ML-r²SCAN gives Mg2SnF6 in P-31m, no. 162 a hydrostatic bulk modulus of 76 GPa.
ML-r2SCAN+rVV10 gives SnHgCo2Te4 in P-4m2, no. 115 a Poisson ratio of 0.322.